Properties predicted by machine learning:

crystal  symmetry  system  method  remark  result
film of Rb₂HgO₂ (001) (I4/mmm) on CuPN₂ (110) (I4̄2d)  -  -  ML-r2SCAN+rVV10 with HSE06 band edges  -  valence-band offset (film minus the substrate) 0.52 eV
glassy Ge₀.₀₆As₀.₄₅Te₀.₄₉  -  -  an ML model of a learned potential  -  density 5.24 g/cc
NbNi3 on Si(001), with segregated Pd  -  -  ML-r²SCAN  -  energy per unit interface area 0.01 J m⁻²
crystalline Nb3YN4 on amorphous Al2O3  -  -  ML-r²SCAN  a learned potential made the glass; this method failed a lab check  effective workfunction Φ_eff 3.67 eV
Cd4AsF5  Immm  -  ML-r²SCAN  -  static relative permittivity 16.4
tetragonal WMo₃Ba₄S₁₆  I4₁/amd, tetragonal  -  ML-r²SCAN  -  static relative permittivity 9.8
melt-quenched amorphous Fe₀.₄₁Co₀.₃₉P₀.₂  -  -  ML-r²SCAN  a learned potential made the glass; the modulus is about 15% above a fully relaxed glass's  E-modulus 158 GPa
orthorhombic Cd₄Ba₃O₇  Immm, orthorhombic  at a temperature of 300 K  ML-r²SCAN  -  κ_L (isotopically pure) 1.99 W/m-K